According to ML-r2SCAN with HSE06 band edges, GdB6 on AlN(000-1) (remark: this method failed a lab check; 4f levels left out) has an electron injection barrier of 2.56 eV. According to ML-r2SCAN with HSE06 band edges, Mg2Y on SiGe(110) (remark: this method failed a lab check) has an electron injection barrier of 0.55 eV. At the ML-r2SCAN with HSE06 band edges level, a TiN/Si(110) Schottky contact (remark: this method failed a lab check) shows an electron injection barrier of 0.47 eV. According to ML-r2SCAN with HSE06 band edges, an YGa<sub>6</sub>/4H-SiC(0001) Schottky contact (remark: this method failed a lab check) has an electron injection barrier of 1.16 eV.